Estimated by a model fitted to DFT

At the ML-predicted HSE06 level, a P_Hf substitution next to an extra, interstitial H atom in HfO2 (space group Pca21) (remark: shallow levels aren't counted) shows a ε(+2/0) above the valence band maximum of 3.41 eV.